Values estimated by a neural network (not calculations)

LaHfN<sub>2</sub> in Fd-3m | ML-DFT-r2SCAN | shear modulus: 122 GPa
cubic YN(100) grown on orthorhombic LaLuO<sub>3</sub>(101) | ML-r2SCAN+rVV10 with HSE06 band edges | valence band offset ΔE<sub>v</sub> (positive if lower in LaLuO<sub>3</sub>): 2.2 eV
Ba<sub>2</sub>Bi<sub>2</sub>O<sub>2</sub>Se<sub>3</sub> in C2/m | ML-DFT-HSE06 | estimated band-gap energy: 1.9 eV
In<sub>12</sub>Fe<sub>4</sub>CuPd<sub>9</sub>Rh<sub>8</sub> in P-3m1 | ML-DFT-r2SCAN | ħω_p: 3.7 eV
CuAl in C2/m, neutral Cu vacancy, Cu-rich | ML-DFT-r2SCAN | E<sub>form</sub>: 0.9 eV
Mg-terminated cubic perovskite-structured KMgF<sub>3</sub>(001) with a Tl(0001) overlayer | ML-r2SCAN+rVV10 with HSE06 band edges | Φ<sub>Bn</sub>: 4.1 eV
Sc4HfTiN6 in C2/m | ML-DFT-r2SCAN | shear modulus: 184 GPa
Eu<sub>4</sub>OCl<sub>6</sub> in P6<sub>3</sub>mc | ML-r2SCAN+rVV10 (remark: without LO-TO splitting) | maximum zone-center phonon frequency (no LO-TO splitting): 389 1/cm
CoHgPu<sub>2</sub>O<sub>8</sub> in P-1 | ML-DFT-HSE06 | estimated band-gap energy: 2.0 eV
YbTaB<sub>4</sub> in Immm, (001) face | ML-DFT-r2SCAN | specific surface energy: 2.8 J/m2
V-terminated aluminium diboride-structured VB<sub>2</sub>(0001) with a La(111) overlayer | ML-r2SCAN+rVV10 (remark: this method failed a lab check) | W<sub>sep</sub>: 3.1 J/m2
SnP<sub>3</sub>/InP(110) metal-semiconductor junction | ML-DFT-r2SCAN | interfacial energy γ: 0.7 J/m2
ordered Ba<sub>0.25</sub>Sr<sub>0.75</sub>Ag in Pm, (001) face | ML-DFT-r2SCAN | specific surface energy: 0.5 J/m2
ZrSiTe/1L Bi<sub>2</sub>Se<sub>3</sub> | ML-r2SCAN+rVV10 | ideal work of separation (unrelaxed): 0.3 J/m2
amorphous Ta<sub>2</sub>O<sub>5</sub>-TiO<sub>2</sub> (molar ratio 80.2:19.8) | ML-r2SCAN+rVV10 (remark: a learned potential made the glass) | formation energy: -3.1 eV/atom
amorphous Hf35Al28La21Mg16 oxide | ML-r2SCAN+rVV10 (remark: a learned potential made the glass) | Young's modulus E: 121 GPa